RbNa2BO3 (space group Pmmn), F on O's site; ML-HSE06 (remark: further charges may be stable); transition level ε(+/0) measured from the VBM: 4.18 eV
WMgO4 (space group P2/c, #13), F on the O site; ML-HSE06 (remark: further charges may be stable); transition level ε(+/0) measured from the VBM: 3.86 eV